ML-r2SCAN with HSE06 band edges predicts that N on O's site in ZnSn2O5 (space group Cmcm) (in the growth that favours it most) (remark: further charges may be stable) has a formation energy with Fermi level in mid gap of 2.8 eV.
ML-r2SCAN with HSE06 band edges gives a substitutional N impurity at the Se site in wurtz-stannite Cu₂MgSiSe₄ (growth conditions giving the lowest defect formation energy) (remark: further charges may be stable) a formation energy with Fermi level in mid gap of 2.0 eV.
an ML model of the study of a defect (r2SCAN+rVV10, against HSE06's band edges) predicts that a substitutional P impurity at the Se site in ordered Hg₀.₂₅Zn₀.₇₅Se (space group Pmn2₁) (remark: further charges may be stable) has a defect's formation energy in mid-gap, under the growth that favours it of 1.0 eV.
an ML model of the study of a defect (r2SCAN, against HSE06's band edges) gives C on O's site in WO3 (space group P21/c) (remark: further charges may be stable) a defect's formation energy in mid-gap, under the growth that favours it of 0.3 eV.